Estimates, from a fitted model

# ML-estimated energy gap [electron volts]; ML-estimated volume per atom [Å³]
LiEu$_2$Os$_{0.25}$Ru$_{0.75}$O$_6$ | 1.1 11.7
Ta1.95Nb0.05YOsO6 | 1.0 12.3
Nd$_4$Cu$_2$Ag$_6$W$_3$O$_{20}$ | 2.3 13.4
ScP$_{0.85}$As$_{0.15}$Se$_4$ | 1.6 25
SrSbNO$_2$ | 2.5 16.2
K$_2$HoH$_5$ | 4.1 16.4
Yb(VS$_2$)$_2$ | 0.53 17.9
Ni$_4$Ta$_2$O$_9$ | 3.4 10.5
CaBiBrO$_2$ | 3.4 20
Sr$_2$LuVO$_6$ | 2.6 13.6
Zn$_{0.13}$Cd$_{0.87}$S | 2.5 24
Ir$_{0.75}$Cr$_{1.25}$Se$_3$ | 0.48 18.9
Zn$_{1.25}$Cu$_{1.6}$Si$_{0.98}$Se$_{3.84}$S$_{0.16}$ [I$\bar{4}$] | 2.2 21
Yb$_2$V$_4$GeB$_2$O$_{18}$ | 3.3 12.2
Sr2PH [Fd-3m] | 1.7 25
KAlBr$_4$ | 5.7 35